Ca(111) deposited on lithiophosphate-type Li₃PO₄(010) | ML-r2SCAN+rVV10 (remark: this method failed a lab check) | W_sep 0.50 J/m^2
Li(110) on TiO2(100) (rutile structure) | ML-r2SCAN+rVV10 (remark: this method failed a lab check) | W_sep 1.78 J/m^2